A fitted model's guesses for known or invented materials (not calculations).

crystal  symmetry  case  theory  remark  result
monoclinic ScLa3O6  No. 11  -  ML-r2SCAN+rVV10  -  electron effective mass 1.22 m_e
hexagonal V5Ge3La  No. 193  -  ML-r2SCAN  -  predicted electronic band gap 0.00 eV
β-AlGa0.75In0.25O3/β-Ga0.5Al1.5O3 interface on β-Al0.75In0.5Ga0.75O3(010)  -  -  an ML model of a dielectric-dependent hybrid with spin–orbit coupling  this method failed a lab check  electron barrier from β-AlIn0.25Ga0.75O3 into β-Al1.5Ga0.5O3 0.78 eV
rhombohedral IrV3Zr2  No. 166  -  ML-r2SCAN  -  Drude plasma frequency 3.30 eV
film of a-Hf0.7Ti0.3O2 on GaN  -  -  ML-r2SCAN with hybrid band edges  a learned potential made the glass; this method failed a lab check  conduction band offset (Hf0.7Ti0.3O2 relative to GaN) 1.25 eV
non-crystalline Al10Te52Ge38  -  -  ML-r2SCAN+rVV10  a learned potential made the glass  E_form -0.04 eV per atom
bcc Ta  -  dilute solid solution of silver  ML-r2SCAN  -  dissolution energy from the elemental solute 1.00 eV
CdMgTe2  I-42d  -  ML-r2SCAN and r2SCAN+rVV10  -  ε(0) 8.6
triclinic LiH15C16SO8  No. 2  -  ML-r2SCAN  -  mean κ_lat at 300 K with no phonon–isotope scattering (r2SCAN phonon BTE) 1.33 W/(m·K)
cubic Lu2P2Ni7  No. 227  neutral Lu vacancy defect (Vac_Lu), Lu-rich  ML-r2SCAN+U  -  formation energy 3.70 eV
monoclinic Y2Si2O7  No. 12  native Y interstitial (Y_i)  ML-r2SCAN with HSE06 band edges  further charges may be stable  acceptor ionization energy (0/-) 6.11 eV
Ag3Sc in contact with a-ZrO2  -  -  ML-r2SCAN  a learned potential made the glass  unrelaxed W_sep 2.44 J/m²
monoclinic In2CsF7(11-1) slab  No. 15  from the bulk band edges  ML-HSE06  -  ionization potential (IP) 10.24 eV
SrSi7P10  P1  interstitial H  ML-r2SCAN with HSE06 band edges  further charges may be stable  E(+/0) - E_VBM 1.32 eV
(Ca,Zr)O_x-inserted amorphous SiO2/HfO2 at a cation dose of 10.9×10¹⁴ cm⁻² (50% Ca, 50% Zr)  -  -  ML-r2SCAN  a learned potential made the glass; this method failed a lab check; the HfO2 is largely crystalline  V_t shift -0.494 V
cubic PbAg6Br8  No. 225  -  ML-r2SCAN+rVV10  -  predicted electronic band gap 1.57 eV
cubic YGa3N4  No. 215  N antisite on the Y site (N_Y), in the growth that favours it most  ML-r2SCAN with HSE06 band edges  further charges may be stable  energy of defect formation with the Fermi level at the gap centre 5.71 eV
K2AgIrCl6  P-3m1  -  ML-r2SCAN+rVV10  -  formation enthalpy -1.36 eV per atom
cubic ordered AlSb0.25As0.75  No. 215  native Sb interstitial (Sb_i), in the growth that favours it most  ML-r2SCAN+rVV10 with HSE06 band edges  further charges may be stable  energy of defect formation with the Fermi level at the gap centre 3.79 eV
orthorhombic Ag7SeS2F2  No. 44  -  ML-r2SCAN  -  predicted electronic band gap 0.00 eV
Sc2CoZn  P4/mmm  -  ML-r2SCAN  -  formation enthalpy -0.36 eV per atom
Ti3Pt5/Si(100) interface, with B segregated at the interface  -  -  ML-r2SCAN  -  interfacial energy γ 0.65 J/m²
orthorhombic Re4NdGe2  No. 58  interchange of one Re atom and one Ge atom, charge: 0  ML-r2SCAN  -  close anti-site pair energy 2.51 eV
crystalline Hf3TaN4 in contact with a-Al2O3, with 4.5 interfacial O atoms per nm²  -  -  ML-r2SCAN  a learned potential made the glass  unrelaxed W_sep 4.70 J/m²